Calculated results with some random noise added

Crystal, Symmetry, Case, Functional, Remark, Result
β-Si3N4, -, (Al_Si + Mg_Si) complex, approximate HSE06, -, binding energy Eb (energy cost of separating the pair) for Al_Si^0 + Mg_Si^- ⇌ (Al_Si-Mg_Si)^- 0.44 eV
2H-WSe2, -, (N_Se + V_Se) complex, approximate HSE06, N_Se–v_Se(-2) has its parts in two layers, binding energy Eb (energy cost of separating the pair) for N_Se^- + V_Se^- ⇌ (N_Se-V_Se)^2- 0.14 eV
HfO2, Pca21, F on O's site next to Mg on Hf's site, approximate HSE06, the host may rearrange around F_O–Mg_Hf(+2); a lower state of F_O–Mg_Hf(+2) may be missing; the host may rearrange around Mg_Hf(+1), binding energy Eb (energy cost of separating the pair) for F_O^+ + Mg_Hf^+ ⇌ (F_O-Mg_Hf)^2+ -0.12 eV
wurtzite AlN, P6_3mc, (C_N + Si_Al) complex, approximate HSE06, -, binding energy Eb (energy cost of separating the pair) for neutral defects 4.91 eV
Si2N2O, Cmc2_1, (B_Si + V_O) complex, approximate HSE06, -, binding energy Eb (energy cost of separating the pair) for B_Si^- + V_O^0 ⇌ (B_Si-V_O)^- 0.09 eV
wurtzite GaN, -, (C_N + Cd_Ga) complex, approximate HSE06, -, binding energy Eb (energy cost of separating the pair) for Fermi energy at mid-gap -0.09 eV
4H-SiC, -, (F_i + O_i) complex, approximate HSE06, -, binding energy Eb (energy cost of separating the pair) for neutral defects 2.04 eV
MgO, Fm-3m, Al on Mg's site next to Sc on Mg's site, approximate HSE06, -, binding energy Eb (energy cost of separating the pair) for Al_Mg^+ + Sc_Mg^0 ⇌ (Al_Mg-Sc_Mg)^+ 0.44 eV